monoclinic BO5SiY in P21/c | ML-r²SCAN | high-frequency dielectric constant ε∞ (r2SCAN) 3.22
orthorhombic O4PbS in Cmcm | ML-r2SCAN+U and HSE06 | ε∞ 3.24